Formula & Method & Remark & Energy of formation [eV/atom] \\
\hline
amorphous B$_{0.42}$Si$_{0.3}$W$_{0.28}$O$_{2.07}$ & ML-r2SCAN+rVV10 & a learned potential made the glass & -2.50 \\
amorphous Hf$_{0.39}$La$_{0.32}$Ti$_{0.29}$O$_{1.84}$ & ML-r2SCAN+rVV10 & a learned potential made the glass & -3.67 \\
amorphous Cu$_{55}$Fe$_{19}$Si$_{9}$Ta$_{17}$ & ML-r2SCAN & a learned potential made the glass & 0.08 \\
amorphous Si$_{0.76}$Y$_{0.19}$W$_{0.05}$O$_{1.955}$ & ML-r2SCAN+rVV10 & a learned potential made the glass & -3.07 \\
amorphous Si$_{0.63}$Al$_{0.37}$O$_{x}$N$_{y}$ (N/(N+O) = 0.13) & ML-r2SCAN+rVV10 & a learned potential made the glass & -2.73 \\
amorphous N$_{52}$Ta$_{48}$ & ML-r2SCAN & a learned potential made the glass & -0.91 \\
amorphous Al$_{17}$Co$_{61}$W$_{13}$Zr$_{9}$ & ML-r2SCAN & a learned potential made the glass & 0.00 \\
amorphous In$_{0.57}$Si$_{0.43}$O$_{x}$N$_{y}$ (N/(N+O) = 0.5) & ML-r2SCAN+rVV10 & a learned potential made the glass & -1.47 \\